Output of a DFT surrogate for materials that may not exist:

## Pt(111) on Al-ended LiAlO2(101) (γ-LiAlO2 structure)
ML-r2SCAN+rVV10 results
remark: this method failed a lab check
ideal work of separation (W$_{sep}$): 1.5 J/m2

## aluminum(001) bonded to lithium metasilicate (100) (lithium metasilicate type)
ML-r2SCAN+rVV10 results
remark: this method failed a lab check
ideal work of separation (W$_{sep}$): 0.4 J/m2